Calculated results with some random noise added

| Compound | Case | Method | Remark | Charge-state transition level (0/2−) referenced to the VBM [eV] |
|---|---|---|---|---|
| monoclinic HfO2 | complex formed by Lu at the Hf position and La at the Hf position | approximate HSE06 | the host may rearrange around La_Hf–Lu_Hf(0) | 1.45 |